Estimates for ideal, clean interfaces

## hexagonal C(0001)/monoclinic NbTe2(20-1) stack
surrogate r²SCAN+rVV10 results
work of separation: 0.35 J/m2

## tetragonal Zr9S2(001)/cubic Mo3Si(100) stack
surrogate r²SCAN+rVV10 results
work of separation: 4.55 J/m2

## hexagonal BN(0001)/emplectite BiCuS2(001) stack
surrogate r²SCAN+rVV10 results
work of separation: 0.32 J/m2

## orthorhombic CrB(010)/orthorhombic AlO2H(100) stack
surrogate r²SCAN+rVV10 results
remark: this method failed a lab check: work of separation
work of separation: 1.07 J/m2

## chalcopyrite ZnSnSb2(110)/rhombohedral RbHoSe2(10-14) stack
surrogate r²SCAN+rVV10 results
work of separation: 0.44 J/m2

## rosiaite-type PbSb2O6(10-12)/orthorhombic GeAsSe(001) stack
surrogate r²SCAN+rVV10 results
work of separation: 0.4 J/m2

## I-4 Ti3Ge(110) on Cmcm CaPtO3(110)
surrogate r²SCAN+rVV10 results
remark: this method failed a lab check: work of separation
work of separation: 5.22 J/m2

## tetragonal Ti5Se4(100)/cubic Cs2SnCl6(111) stack
surrogate r²SCAN+rVV10 results
remark: this method failed a lab check: work of separation
work of separation: 0.44 J/m2

## L10 NbIr(110)/cubic BAs(110) stack
surrogate r²SCAN+rVV10 results
remark: this method failed a lab check: work of separation
work of separation: 3.29 J/m2

## fluorite-type PrH2(111)/CaFe2O4-type SrY2O4(100) stack
surrogate r²SCAN+rVV10 results
remark: this method failed a lab check: work of separation
work of separation: 0.76 J/m2

## cubic SnF3(100)/trigonal MgCl2(0001) stack
surrogate r²SCAN+rVV10 results
work of separation: 0.15 J/m2

## P63/mmc TiSe(10-10) on P4/nmm WO3(001)
surrogate r²SCAN+rVV10 results
remark: this method failed a lab check: work of separation
work of separation: 0.92 J/m2

## Pm-3m TmIn3(111) on P4/mmm NbIr(101)
surrogate r²SCAN+rVV10 results
work of separation: 3.02 J/m2

## P63/mmc AuSn(10-10) on I41/amd WB(112)
surrogate r²SCAN+rVV10 results
work of separation: 1.81 J/m2

## hexagonal Ru2B3(10-12)/hexagonal PdTe(10-11) stack
surrogate r²SCAN+rVV10 results
work of separation: 2.48 J/m2

## film of Ni(111) on Zr-terminated Zr2SnC(0001)
surrogate r²SCAN+rVV10 results
remark: this method has passed no lab check, and failed one on pairs that react
work of separation: 4.82 J/m2

## tetragonal Ni3P(110)/hexagonal VB2(10-12) stack
surrogate r²SCAN+rVV10 results
work of separation: 3.75 J/m2

## CsCl-type SmRh(110)/rhombohedral B(01-12) stack
surrogate r²SCAN+rVV10 results
remark: this method failed a lab check: work of separation
work of separation: 3.65 J/m2

## pyrite-type CuS2(110)/orthorhombic Ca2SnO4(010) stack
surrogate r²SCAN+rVV10 results
remark: this method failed a lab check: work of separation
work of separation: 1.14 J/m2

## tetragonal AgAuF4(112)/TiO2(101) (I41/amd) stack
surrogate r²SCAN+rVV10 results
work of separation: 0.54 J/m2

## cubic LaCd(110)/orthorhombic PtGe2(101) stack
surrogate r²SCAN+rVV10 results
work of separation: 2.44 J/m2

## I4/mcm CoSn2(100) on I4/mcm Zr2Ni(110)
surrogate r²SCAN+rVV10 results
work of separation: 3.02 J/m2

## bcc Cr(111)/β′-TaRu(111) stack
surrogate r²SCAN+rVV10 results
work of separation: 4.4 J/m2

## fcc Au(111)/L12 NbIr3(110) stack
surrogate r²SCAN+rVV10 results
work of separation: 3.45 J/m2